InAlGeO₅ in Pbam
functional: ML-r2SCAN
universal elastic anisotropy (A_U): 0.32

Y₄AgIn₃ in Cmmm
functional: ML-r²SCAN+rVV10
volume-specific absorption cross-section σ_abs/V of a small sphere in H₂O (700–1350 nm): 4.81 μm²/μm³

Ni₃Zn₂Sn₂ in R3m
functional: ML-r2SCAN
reflectance at a wavelength of 450 nm: 40.4 %

Sr₃SnTe₄ in P4/mmm, at T = 300 K
functional: ML-r²SCAN+rVV10
Wigner coherence term as a percentage of total κ_L: 6.5

BaNaAlCuO₄ in P1̄
functional: ML-r2SCAN
lattice vibrational free energy at 100 K: 58.3 meV atom⁻¹

TlFeTc₂O₈ in P1̄
functional: ML-r²SCAN+U
lattice vibrational free energy at 100 K: 58.4 meV atom⁻¹

RhAlSn in I4/mmm
functional: ML-r2SCAN
reflectance at a wavelength of 550 nm: 46.4 %

YPSe4 in P21/m
functional: ML-r²SCAN+SOC
SOC-induced valence-band spin splitting: 0.00 meV

Te₂Ti₇ in P2/m
functional: ML-r2SCAN
volume: 18.6 A^3/atom

Cd₂GeSiP₄ in I4̄, antimony-on-germanium substitution (SbGe), under the most favorable growth conditions for the defect
functional: ML-r²SCAN with HSE06 band edges
remark: further charges may be stable
E_form at the VBM (q = -1): 3.39 eV

CsCdBr3 in P63/mmc, Se on Br's site, in the growth that favours it most
functional: ML-r²SCAN+rVV10 with HSE06 band edges
remark: further charges may be stable
E_form at the VBM (q = +2): -0.15 eV

K₃Na₂PuO₆ (001) in C2/m
functional: ML-r2SCAN
predicted E_g,surf: 2.04 eV